Estimated by a model fitted to DFT

Formula, Space group, Case, Method, Result
anatase (TiO₂), -, tin atom occupying a titanium lattice site complexed with a manganese atom occupying a titanium lattice site, ML-predicted hybrid DFT (HSE06), binding energy (positive if they attract) (Mn_Ti(-1) + Sn_Ti(0) → Mn_Ti–Sn_Ti(-1)) -0.01 eV
wurtzite AlN, P63mc, Ca on Al's site next to interstitial Na, ML-predicted hybrid DFT (HSE06), binding energy (positive if they attract) (between neutral defects) 5.36 eV
4H-SiC, -, titanium atom occupying a silicon lattice site complexed with a silver atom occupying a carbon lattice site, estimated hybrid DFT (HSE06), binding energy (positive if they attract) (Ag_C(-1) + Ti_Si(0) → Ag_C–Ti_Si(-1)) 1.24 eV
monoclinic HfO₂, "P2₁/c, #14", nickel interstitial defect complexed with a scandium atom occupying a hafnium lattice site, ML-predicted hybrid DFT (HSE06), binding energy (positive if they attract) (Sc_Hf(-1) + Ni_i(0) → Sc_Hf–Ni_i(-1)) 0.32 eV
zinc-blende ZnS, -, interstitial sulfur complexed with a gallium atom occupying a zinc lattice site, ML-hybrid DFT (HSE06), binding energy (positive if they attract) (Fermi level at the conduction band's bottom) 1.01 eV
baddeleyite (ZrO₂), -, antimony atom occupying a zirconium lattice site complexed with an indium atom occupying a zirconium lattice site, ML-hybrid DFT (HSE06), binding energy (positive if they attract) (between neutral defects) 3.58 eV
wurtzite GaN, P63mc, Y on Ga's site next to Zn on Ga's site, ML-hybrid DFT (HSE06), binding energy (positive if they attract) (Fermi level at mid-gap) 0.05 eV
ordered Hf₀.₅Zr₀.₅O₂, "Pc, #7", "cobalt interstitial defect complexed with a lanthanum atom occupying a hafnium lattice site, an ordered alloy", estimated hybrid DFT (HSE06), binding energy (positive if they attract) (La_Hf(-1) + Co_i(-1) → La_Hf–Co_i(-2)) 0.26 eV
C, Fd-3m, Au on C's site next to interstitial Li, estimated hybrid DFT (HSE06), binding energy (positive if they attract) (Au_C(0) + Li_i(+1) → Au_C–Li_i(+1)) 2.06 eV
indium gallium zinc oxide InGaZnO₄, "P2/m, #10", "sodium interstitial defect complexed with a lithium atom occupying a zinc lattice site, an ordered alloy", ML-predicted hybrid DFT (HSE06), binding energy (positive if they attract) (between neutral defects) 3.04 eV
wurtzite ZnO, "P6₃mc, #186", strontium atom occupying a zinc lattice site complexed with a niobium atom occupying a zinc lattice site, ML-predicted hybrid DFT (HSE06), binding energy (positive if they attract) (between neutral defects) 0.06 eV
ZB GaAs, -, zinc atom occupying a gallium lattice site complexed with a chlorine atom occupying an arsenic lattice site, ML-estimated hybrid DFT (HSE06), binding energy (positive if they attract) (between neutral defects) 1.73 eV
rhombohedral LaAlO3, R-3c, K on La's site next to a vacancy of Al, ML-estimated hybrid DFT (HSE06), binding energy (positive if they attract) (K_La(-2) + v_Al(+1) → K_La–v_Al(-1)) 0.83 eV
β-Ga₂O₃, -, lithium interstitial defect complexed with interstitial gallium, estimated hybrid DFT (HSE06), binding energy (positive if they attract) (Ga_i(+1) + Li_i(+1) → Ga_i–Li_i(+2)) -0.13 eV
theta-Al₂O₃, "C2/m, #12", lithium interstitial defect complexed with an oxygen-site vacancy, estimated hybrid DFT (HSE06), binding energy (positive if they attract) (v_O(0) + Li_i(-1) → v_O–Li_i(-1)) 1.33 eV
low quartz (SiO₂), -, chromium interstitial defect complexed with an arsenic atom occupying a silicon lattice site, surrogate hybrid DFT (HSE06), binding energy (positive if they attract) (As_Si(+1) + Cr_i(+1) → As_Si–Cr_i(+2)) -0.67 eV
zinc-blende InP, -, lithium atom occupying an indium lattice site complexed with a boron atom occupying an indium lattice site, surrogate hybrid DFT (HSE06), binding energy (positive if they attract) (B_In(0) + Li_In(0) → B_In–Li_In(0)) 0.23 eV
2H-MoS₂, "P6₃/mmc, #194", magnesium atom occupying a molybdenum lattice site complexed with an iron atom occupying a molybdenum lattice site, surrogate hybrid DFT (HSE06), binding energy (positive if they attract) (Fe_Mo(0) + Mg_Mo(-2) → Fe_Mo–Mg_Mo(-2)) -0.04 eV
Si-I, -, substitutional platinum complexed with substitutional germanium, estimated hybrid DFT (HSE06), binding energy (positive if they attract) (Ge_Si(0) + Pt_Si(+2) → Ge_Si–Pt_Si(+2)) 0.01 eV
hafnon (HfSiO₄), -, lanthanum atom occupying a hafnium lattice site complexed with a gallium atom occupying a hafnium lattice site, ML-estimated hybrid DFT (HSE06), binding energy (positive if they attract) (Ga_Hf(-3) + La_Hf(-1) → Ga_Hf–La_Hf(-4)) -0.78 eV
cubic In₂O₃, -, tellurium atom occupying an oxygen lattice site complexed with a molybdenum atom occupying an indium lattice site, ML-hybrid DFT (HSE06), binding energy (positive if they attract) (Mo_In(+3) + Te_O(+2) → Mo_In–Te_O(+5)) -1.37 eV
zinc-blende Si₀.₅Ge₀.₅, -, "antimony atom occupying a germanium lattice site complexed with a nickel atom occupying a silicon lattice site, an ordered alloy", surrogate hybrid DFT (HSE06), binding energy (positive if they attract) (Ni_Si(0) + Sb_Ge(+1) → Ni_Si–Sb_Ge(+1)) 0.33 eV
zinc-blende GaP, F-43m, Cu on Ga's site next to Te on P's site, estimated hybrid DFT (HSE06), binding energy (positive if they attract) (Fermi level at the valence band's top) 0.54 eV
bixbyite Sc₂O₃, -, iron interstitial defect complexed with a lutetium atom occupying a scandium lattice site, estimated hybrid DFT (HSE06), binding energy (positive if they attract) (Lu_Sc(0) + Fe_i(+1) → Lu_Sc–Fe_i(+1)) 0.04 eV